CdPS0.6Se2.4 (space group R-3, no. 148) exhibits an ML-estimated band gap of 2.59 eV. La2CrBiO6 exhibits an ML-estimated band gap of 1.88 eV. La3CrCl3O6 exhibits an ML-estimated band gap of 2.61 eV. Dy2GeS5 exhibits an ML-estimated band gap of 2.80 eV. Nb6Au2Cl2O17 exhibits an ML-estimated band gap of 2.15 eV. Pb0.84Sn0.16S exhibits an ML-estimated band gap of 1.10 eV. Zn0.29Mn0.71Ga2Se4 (space group I-4, no. 82) exhibits an ML-estimated band gap of 2.43 eV. BaZn2B2N4 exhibits an ML-estimated band gap of 2.12 eV. NaAlGe0.7Si2.3O8 exhibits an ML-estimated band gap of 6.84 eV. CsHoZn0.2Cd0.8Te3 exhibits an ML-estimated band gap of 1.86 eV. NaBiPbS0.39Se2.61 exhibits an ML-estimated band gap of 0.69 eV. RbLaSe2O6 exhibits an ML-estimated band gap of 5.47 eV. K2SnI6 exhibits an ML-estimated band gap of 1.51 eV. La4NdAl3O12 exhibits an ML-estimated band gap of 6.60 eV. Ti0.1CuRh0.9O2 exhibits an ML-estimated band gap of 2.52 eV. AgAlSeTe exhibits an ML-estimated band gap of 2.16 eV.